trigonal Co5In3Pt4Zn2 (P3, no. 143) / ML-r2SCAN meta-GGA / E_form -0.19 eV per atom
tetragonal HgI2(001)/tetragonal K2UO4(001) interface / ML-r2SCAN+rVV10 (remark: this method failed a lab check) / work of separation (WoS) 0.21 J m-2
orthorhombic GaLaO6Y2 (Pmmm, no. 47), 300 K / ML-r2SCAN meta-GGA / isotopically pure lattice thermal conductivity 3.4 W/m-K
Y3W on amorphous Al2O3 / ML-r2SCAN meta-GGA (remark: a learned potential made the glass) / unrelaxed work of separation 3.63 J m-2
orthorhombic AuNa2O3Rb (Pmmn, no. 59) / ML-r2SCAN meta-GGA (remark: without LO-TO splitting) / highest phonon wavenumber at q = 0 (without LO–TO splitting) 602 cm^-1
hexagonal AsNpSe (P6_3/m, no. 176) / ML-r2SCAN meta-GGA / bulk modulus B 68 GPa
AgMg(110) on Ta2O5(100) (B-type pentoxide structure) / ML-r2SCAN+rVV10 with HSE06 band edges / Ec − EF at the interface 0.46 eV
cubic CsBr(110) with a tetragonal La2O2Te(103) overlayer / ML-r2SCAN+rVV10 with HSE06 band edges / hole barrier from La2O2Te into CsBr 2.72 eV
β-Al1.25In0.25Ga0.5O3/β-Al1.25Ga0.75O3 heterojunction grown on β-Al0.5Ga1.5O3(010) / an ML model of a dielectric-dependent hybrid + SOC (remark: this method failed a lab check) / electron barrier from β-Al1.25In0.25Ga0.5O3 into β-Al1.25Ga0.75O3 0.60 eV
orthorhombic TcH9C5O5 (Immm, no. 71) / ML-r2SCAN+rVV10 / predicted bandgap 2.21 eV
orthorhombic Ag4Ba3Sn4(011) surface (Immm, no. 71) / ML-r2SCAN meta-GGA / work function Φ 2.62 eV
melt-quenched amorphous (Zr0.89Si0.11)O2 / ML-r2SCAN+rVV10 (remark: a learned potential made the glass) / mass per unit volume 5.18 g/cm3
monoclinic CaCu2GeSe3Zn(13-3) surface (Cm, no. 8), from the bulk band edges / ML-r2SCAN meta-GGA / ionisation energy 4.58 eV
Au in Cu at 800 K / ML-r2SCAN meta-GGA / free energy of grain boundary segregation -0.32 eV
orthorhombic Cs2S3(010) with a cubic BaO(100) overlayer / ML-r2SCAN+rVV10 with HSE06 band edges / hole barrier from BaO into Cs2S3 0.03 eV
cubic CCa3In(211) surface (Pm-3m, no. 221) / ML-r2SCAN meta-GGA / E_surf 0.77 J m-2
orthorhombic BaO5Pd2 (Cmce, no. 64), vacancy on the Pd sublattice (VPd), Δμ at the growth limit of lowest defect ΔHf / ML-r2SCAN with HSE06 band edges (remark: further charges may be stable) / formation energy ΔEf with the Fermi level at the center of the bandgap 3.92 eV
BaIn2ZrN4 (I-42m), neutral In vacancy, In-rich / ML-r2SCAN meta-GGA / defect formation enthalpy ΔHf 4.64 eV
Ru3Pt2 (P-3m1) / ML-r2SCAN meta-GGA (remark: without LO-TO splitting) / highest phonon wavenumber at q = 0 (without LO–TO splitting) 242 cm^-1
rhombohedral Co5MgW4(10-14) surface (R-3m, no. 166) / ML-DFT (PBEsol) / work function Φ 4.34 eV
amorphous Ta54Y46 oxide / ML-r2SCAN+rVV10 (remark: a learned potential made the glass) / formation energy E_f -3.44 eV per atom
trigonal SSeTi (P3m1, no. 156) / ML-r2SCAN+rVV10 / bulk modulus B 38.1 GPa
film of Pb(001) on SrHfO3(001) (orthorhombic perovskite structure) / ML-r2SCAN+rVV10 with HSE06 band edges / Ec − EF at the interface 2.09 eV
orthorhombic CI3NNa4O (Pnma, no. 62) / ML-r2SCAN meta-GGA / valence-band hole effective mass 3.4 m_0